# Properties predicted by machine learning for possibly hypothetical materials (not simulated directly)

ML-r²SCAN+rVV10 predicts that AlP(110) (F-43m) with a TiSi(001) (Pnma) overlayer, coincidence cell 2 (remark: this method failed a lab check) has a work of separation per unit area of 1.49 J m-2.
ML-r²SCAN+rVV10 predicts that Cu2ZnSnS4(100) (I-4) with a GeO2(110) (P42/mnm) overlayer (remark: this method failed a lab check) has a work of separation per unit area of 0.93 J m-2.
ML-r²SCAN+rVV10 gives TiSi2(010) (Fddd) with a GaN(0001)A (P63mc) overlayer (remark: this method failed a lab check) a work of separation per unit area of 3.39 J m-2.
ML-r²SCAN+rVV10 predicts that As2Se3(010) (P21/c) with a RuAl(100) (Pm-3m) overlayer (remark: this method failed a lab check) has a work of separation per unit area of 3.55 J m-2.
ML-r²SCAN+rVV10 predicts that Immm Na2PtO2(001) on I-42m Ag2ZnSnS4(103) (remark: this method failed a lab check) has a work of separation per unit area of 0.68 J m-2.
ML-r²SCAN+rVV10 gives LaBO3(011) (Pnma) with a Na(110) (Im-3m) overlayer (remark: this method failed a lab check) a work of separation per unit area of 0.67 J m-2.
ML-r²SCAN+rVV10 gives Rh2S3(001) (Pbcn) with an Al(111) (Fm-3m) overlayer, coincidence cell 2 (remark: this method failed a lab check) a work of separation per unit area of 2.01 J m-2.
ML-r²SCAN+rVV10 gives CdCl2(0001) (R-3m) with a Sn(110) (I41/amd) overlayer (remark: this method failed a lab check) a work of separation per unit area of 0.22 J m-2.